Rough figures, taken from calculations and perturbed at random.

For the metastable ε(+1/0) − E$_v$ of the O-N pair (O$_{i}$–N$_{i}$) in silicon (Si), approximate DFT (r2SCAN) yields about 0.69 eV.
For the S_Ge defect at film site 9 of Ge/a-Ti$_{0.50}$Ge$_{0.50}$ interface sample 2 (coordination environment: 6 Ti, 2 Ge), approximate r2SCAN (VASP, relaxed) gives the Φ$_{Bn}$ shift as -0.1 eV.
Checked the approximate DFT (r2SCAN) energy of the highest-lying transition state in which the impurity atom moves for vacancy-assisted diffusion of substitutional P on Ge sites in germanium (Ge) (2- charge state, unpaired electrons: 1) (remark: At the lowest form or the saddle a carrier is only weakly bound, and spreads over much of the supercell) and got 1.0 eV.
Based on approximate PBE0, the ε(+1/0) − E$_v$ for the H-Zn pair (H$_{i}$–Zn$_{Ga}$) in β-gallium oxide is estimated at about 1.31 eV.
The approximate HSE06 + SOC functional places the CBM of the second layer relative to the first layer for GaAs/In0.75Al0.25P on GaAs(001) at 0.43 eV.
In the approximate hybrid DFT (HSE06) description of Br migration by the interstitial mechanism in BeO (P63mc, wurtzite, charge -1), the migration energy (E$_m$) for three-dimensional transport is 2.53 eV.
The entry for Mg in place of Al, Ga or In at the interface of In0.5Al0.5P on In0.5Ga0.5P(001) (0.78×10¹⁴ per cm²) records the approximate DFT (r2SCAN) ΔE$_{seg}$ (In$_{0.5}$Al$_{0.5}$P bulk → interface) as -0.2 eV.
Entry for the Si$_{0.5}$Ge$_{0.5}$/Si(001) heterojunction with Se on an interfacial Ge or Si site (incorporated dose: 1.69x10^14 at/cm2) (remark: the alloy is an ordered stand-in): approximate hybrid DFT (HSE06) relative energy (Ge site in bulk-like Si$_{0.5}$Ge$_{0.5}$ vs. main interface site) = about 0.04 eV.
Checked the approximate DFT (r2SCAN) energy for Ge-site substitution in the sixth atomic plane of Ge with respect to the main interfacial site for gallium replacing germanium or silicon at the interface of Si$_{0.5}$Ge$_{0.5}$ grown on (001)-oriented germanium (incorporated dose: 1.55x10^14 at/cm2) (remark: the alloy is an ordered stand-in) and got about -0.05 eV.
We consider 1L-CF/1L-GaSe, for which the approximate r2SCAN+rVV10 with HSE06 band edges CBM of the top layer relative to the bottom layer is -0.8 eV.
When Zn migration by the vacancy mechanism in Nb (Im-3m, bcc, on Nb's site, paired with a vacancy of Nb) is treated with approximate DFT (r2SCAN), the solute-vacancy binding energy (positive = attractive) is 0.4 eV.
Checked the approximate DFT (r2SCAN) rigid work of separation for Hf$_3$Ca on top of a-Al$_2$O$_3$ (remark: a learned potential made the glass) and got 2.96 J m⁻².
Using approximate hybrid DFT (HSE06), we find that the ΔE$_m$ ([0 0 1] direction) for vacancy-assisted diffusion of substitutional C on N sites in disilicon dinitride oxide (Si$_2$N$_2$O) (Cmc2$_1$, orthorhombic, neutral charge state) is 5.5 eV.
Approximate DFT (r2SCAN) puts the minimum energy found with respect to the nearest pair for charge +1 and defect–defect distance 4.28 Å for the Ti-F pair (TiHf–FO) in monoclinic hafnium oxide at about 0.3 eV.
Within the approximate dielectric-dependent hybrid + SOC approximation, the VBM of the first layer relative to the second layer for the β-(Al$_{0.375}$Ga$_{0.625}$)$_2$O$_3$/β-(Al$_{0.125}$Ga$_{0.875}$)$_2$O$_3$ interface (substrate: β-Ga$_2$O$_3$(001)) (remark: this method failed a lab check: barrier for holes) takes the value -0.1 eV.
Going by approximate PBE0, the ε(+2/+1) − E$_v$ for La on Al's site next to interstitial H in α-Al2O3 (R-3c) should be 0.8 eV.
At the approximate DFT (r2SCAN) level, the minimum energy found with respect to the nearest pair for charge +2 and defect–defect distance 4.34 Å for the Cl-Cl pair (ClO–ClO) in alpha-alumina (R$\bar{3}$c) is about 0.59 eV.
